| Compound | Space group | Theory | Hole polaron binding [meV] |
|---|---|---|---|
| LiLu3P2S2 | P-4m2 | ML-r2SCAN meta-GGA | 36 |
| tetragonal silver gallium ditelluride | I-42d | ML-r2SCAN+rVV10 and r2SCAN | 4.9 |